MoB on AlGaN₂(10-10)
functional: ML-r2SCAN with HSE06 band edges
remark: this method failed a lab check
electron injection barrier: 1.84 eV

LuB₂ on AlGaN₂(0001)
functional: ML-r2SCAN with HSE06 band edges
remark: this method failed a lab check
electron injection barrier: 1.47 eV

Eu on AlN(000-1)
functional: ML-r2SCAN with HSE06 band edges
remark: this method failed a lab check
electron injection barrier: 2.74 eV

YIn on ZnO(0001)
functional: ML-r2SCAN with HSE06 band edges
remark: this method failed a lab check
electron injection barrier: -0.37 eV

V₄As₃ on SiGe(001)
functional: ML-r2SCAN with HSE06 band edges
remark: this method failed a lab check
electron injection barrier: 0.74 eV

Ti5Si3 on β-Ga2O3(100)
functional: ML-r2SCAN with HSE06 band edges
remark: this method failed a lab check
electron injection barrier: 0.14 eV

YC₂ on GaP(001)
functional: ML-r2SCAN with HSE06 band edges
remark: this method failed a lab check
electron injection barrier: 0.98 eV

HfW₂ on GaN(000-1)
functional: ML-r2SCAN with HSE06 band edges
remark: this method failed a lab check
electron injection barrier: 0.52 eV

TaRh₃ on BP(001)
functional: ML-r2SCAN with HSE06 band edges
remark: this method failed a lab check
electron injection barrier: 1.29 eV

Ta₂Si on AlGaN₂(10-10)
functional: ML-r2SCAN with HSE06 band edges
remark: this method failed a lab check
electron injection barrier: 1.55 eV

V₅Si₃ on CdSe(0001)
functional: ML-r2SCAN with HSE06 band edges
remark: this method failed a lab check
electron injection barrier: -0.46 eV

Ti3Ir on SiGe(001)
functional: ML-r2SCAN with HSE06 band edges
remark: this method failed a lab check
electron injection barrier: 0.48 eV